Read every value below as a machine-learned estimate of what the stated method would give, not as a calculation or measurement. Some random noise has been added.

For the segregation energy (minimum dopant energy over interface sites minus its energy within the semiconductor) for a single chlorine interstitial at the junction of Gd and SiGe (110) (remark: an idealized interface), the estimated r2SCAN value is -8.5 eV.
The table lists the estimated HSE06 binding energy (positive if they attract) (between neutral defects) for a vacancy of Ga next to La on Ga's site in wurtzite GaN (P63mc) as 0.6 eV.
The value we adopt for the estimated r2SCAN interface segregation energy (lowest-energy interface site minus semiconductor bulk site) of the TiCu<sub>2</sub>Al/Si (110) interface with one arsenic atom in place of a host Si atom (remark: an idealized interface) is -1.0 eV.
Next is the RhGe (MnP type)/Si (001) heterointerface hosting a single vanadium interstitial (remark: an idealized interface), where estimated r2SCAN puts the best-site segregation energy at -1.7 eV.
Based on estimated r2SCAN, the work of separation after relaxation for Pd (111)/In<sub>2</sub>O<sub>3</sub> (11-20) (corundum structure) with boron at a coverage of 0.86 ML between film and substrate (remark: not checked against measurements) is estimated at about 1.49 J m-2.
Based on estimated r2SCAN, the best-site segregation energy (interface minus semiconductor interior) for Mo<sub>3</sub>Ga on Si (001) with an interstitial titanium atom at the interface (remark: an idealized interface) is estimated at about -2.7 eV.
Within the estimated r2SCAN+rVV10 approximation, the relaxed work of separation (impurity left on the energetically preferred surface) for the interface between Ta (110) and HfO<sub>2</sub> (101) (tetragonal zirconia structure) containing 4.5 atoms of titanium per square nanometre (remark: this method failed a lab check: a work of adhesion's change between two substrates) takes the value 1.7 J m-2.
We consider substitutional P next to substitutional Co (P_{Ge}–Co_{Ge}) in diamond-cubic Ge (Fd-3m), for which the estimated HSE06 association energy (positive means attraction) for neutral pair from neutral constituents is 2.0 eV.
Estimated r2SCAN relaxed separation energy per unit area for Pd (001)/NbN (001) (rock salt structure) with chlorine at a coverage of 1/3 ML between film and substrate (remark: not checked against measurements): about 0.4 J m-2.
The estimated HSE06 value of the association energy for neutral pair from neutral constituents (energy cost of separating the pair) for a Ta atom occupying a Ga lattice site neighboring a Ge atom occupying a Ga lattice site in gallium nitride is about 0.5 eV.
When Nb (110)/TiAl-terminated Ti<sub>3</sub>AlC (111) (antiperovskite structure) with 3.3 atoms of carbon per square nanometre between film and substrate (remark: not checked against measurements) is treated with estimated r2SCAN, the work of adhesion (energy per area to part the interface into relaxed surfaces, leaving the impurity where the energy is lower) is about 4.5 J m-2.
For a system consisting of an interface holding hydrogen at a dose of 1.1e15 cm^-2 between CuAu (101) and Ti-terminated TiB<sub>2</sub> (0001) (aluminium diboride structure) (remark: not checked against measurements), the estimated r2SCAN relaxed work of separation (cost per unit area of detaching the film, with the impurity on the more favourable face) is about 1.4 J m-2.
Property: work of adhesion (energy per area to part the interface into relaxed surfaces, leaving the impurity where the energy is lower); system: VSi-terminated V<sub>3</sub>Si (001) (A15 structure) covered first with 6.4 atoms of boron per square nanometre and then with In (101) (remark: not checked against measurements); estimated r2SCAN value: 1.3 J m-2.
Density functional theory with estimated HSE06 puts the complex binding energy for neutral defects (positive if bound) for the complex formed by the lithium interstitial and selenium incorporated on the oxygen sublattice in InGaZnO4 (P2/m, monoclinic, ordered alloy) at about -0.3 eV.
The short answer is that the estimated r2SCAN best-site segregation energy (interface minus semiconductor interior) for the aluminum-on-Ge substitution placed at the Ir<sub>2</sub>Si-on-Ge (110) interface (remark: an idealized interface) is -0.9 eV.
Estimated binding energy (neutral defects, energy released on pairing) for the (Ag_i + Sb_N) complex in wurtzite gallium mononitride (estimated HSE06): about 0.4 eV.
As for silver at an interstitial site sitting between the SrSi film and the SiGe (110) surface (remark: an idealized interface), the interfacial segregation energy with estimated r2SCAN comes out at -2.5 eV.
